Surrogate-model predictions for known or invented materials (not calculations)

We ran ML-DFT (r2SCAN) on a neutral vacant O site in rhombohedral calcium tin oxide [R-3] (O-rich growth conditions) and found that its formation energy is 4.75 eV.

We ran ML-r2SCAN+rVV10 on cubic Y3CdO [Pm-3m] and found that its plasma frequency is 3.02 eV.